Fe3Ir on amorphous ZrO2 by ML-r2SCAN (remark: a learned potential made the glass) → work of separation W_sep without relaxation 2.3 J/m²
Cd₄Li₂Te₃Se₂O (No. 4), Teᵢ by ML-r2SCAN+rVV10 with HSE06 band edges (remark: further charges may be stable) → trap level E_t − E_v (+/0) 0.5 eV
P4/mmm TaRu(101) on P-3m1 Ba5Ta4O15(0001) by ML-r2SCAN+rVV10 with HSE06 band edges (remark: this method failed a lab check) → Schottky barrier Φ_n 0.3 eV
LuSc2Ga3O9 (R-3c) by ML-PBE0 → static dielectric constant ε_0 17